ML-r²SCAN+rVV10 with HSE06 band edges predicts that Ti-terminated orthorhombic perovskite-structured CaTiO$_{3}$ (010) with an Ag (001) overlayer has an electron barrier of 0.3 eV.
ML-r²SCAN+rVV10 with HSE06 band edges gives paratellurite-structured TeO$_{2}$ (100) with a Na (110) overlayer an electron barrier of 1.3 eV.
ML-r²SCAN+rVV10 with HSE06 band edges predicts that Zr(0001) on ZrO2(110) (polar orthorhombic hafnia structure) has an electron barrier of 1.1 eV.
ML-r²SCAN+rVV10 with HSE06 band edges gives orthorhombic perovskite-structured YAlO$_{3}$ (001) with a Ga (010) overlayer an electron barrier of 3.3 eV.
ML-r²SCAN+rVV10 with HSE06 band edges gives fluorite-structured BaF$_{2}$ (110) with a NiAl (110) overlayer an electron barrier of 2.9 eV.
ML-r²SCAN+rVV10 with HSE06 band edges predicts that fluorite-structured PbF$_{2}$ (110) with an AgMg (110) overlayer has an electron barrier of 1.7 eV.
ML-r²SCAN+rVV10 with HSE06 band edges gives TiO$_{2}$ (100) (rutile type) with a Cu (001) overlayer an electron barrier of 0.3 eV.
ML-r²SCAN+rVV10 with HSE06 band edges gives GeO$_{2}$ (110) (rutile type) with a Sn (100) overlayer an electron barrier of 0.5 eV.